Predictions of a model fitted to DFT:

CaSc6Bi3 (P4mm) by ML-DFT (r2SCAN) → transverse acoustic velocity 2.4 km s⁻¹
Mn4Zn3 (I4/mmm) by ML-DFT (r2SCAN) → transverse acoustic velocity 2.6 km s⁻¹
Li2Sc21GeRh8 (P4/mmm) by ML-DFT (r2SCAN) → transverse acoustic velocity 2.4 km s⁻¹
SrMg2B6O12 (P-1) by ML-DFT (r2SCAN) → transverse acoustic velocity 3.8 km s⁻¹
LiMnP (P4/nmm) by ML-DFT (r2SCAN) → transverse acoustic velocity 3.7 km s⁻¹
Y3Ag4Ga (R-3m) by ML-DFT (r2SCAN) → transverse acoustic velocity 1.7 km s⁻¹
Rh3ZnIn2 (P4/mmm) by ML-DFT (r2SCAN) → transverse acoustic velocity 2.7 km s⁻¹
Tl2PuSbTe4 (P2/m) by ML-r2SCAN+rVV10 → transverse acoustic velocity 1.6 km s⁻¹